Surrogate-model predictions

formula & method & remark & work of interfacial separation [J m-2] \\
\hline
Ru$_5$Si$_3$(010) (Pbam) on top of YSi$_2$(11-20) (P6/mmm) & ML-estimated r2SCAN+rVV10 & - & 3.48 \\
Mo(100) (Im-3m) on top of Ba$_3$P$_4$(100) (Fdd2) & ML-estimated r2SCAN+rVV10 & this method failed a lab check: work of separation & 3 \\
Li$_2$S(110) (Fm-3m) on top of SmSF(001) (P4/nmm) & ML-estimated r2SCAN+rVV10 & - & 0.67 \\
Pm-3m Ti3InN(110) on Fm-3m Cs2PbCl6(110) & ML-estimated r2SCAN+rVV10 & this method failed a lab check: work of separation & 2.31 \\
Nb$_3$Al$_2$C(100) (P4$_1$32) on top of IrO$_2$(110) (P4$_2$/mnm) & ML-estimated r2SCAN+rVV10 & - & 4.45 \\
SrPd$_5$(10-10) (P6/mmm) on top of LaBr$_3$(10-10) (P6$_3$/m) & ML-estimated r2SCAN+rVV10 & this method failed a lab check: work of separation & 0.65 \\
HfSi(210) (Pnma) on top of Na$_2$HgO$_2$(001) (I4/mmm) & ML-estimated r2SCAN+rVV10 & this method failed a lab check: work of separation & 0.88 \\
Pna21 ZnCl2(100) on Cmcm CaPtO3(010) & ML-estimated r2SCAN+rVV10 & - & 2.26 \\
LaNbO$_4$(010) (C2/c) on top of CdP$_2$(100) (Pna2$_1$) & ML-estimated r2SCAN+rVV10 & - & 0.39 \\
Ni$_3$Si(111) (Pm-3m) on top of Tl$_2$O(0001) (R-3m) & ML-estimated r2SCAN+rVV10 & this method failed a lab check: work of separation & 1.04 \\
YGa$_2$(0001) (P6/mmm) on top of HgIn(01-12) (R-3m) & ML-estimated r2SCAN+rVV10 & - & 2.25 \\
Gd$_2$BiO$_2$(001) (I4/mmm) on top of BaWO$_4$(112) (I4$_1$/a) & ML-estimated r2SCAN+rVV10 & this method failed a lab check: work of separation & 1.79 \\